a-W0.37Nb0.33Hf0.2Sr0.1O2.435 was studied in ML-r2SCAN+rVV10 (remark: a learned potential made the glass), where its density equals 5.51 g/cm³.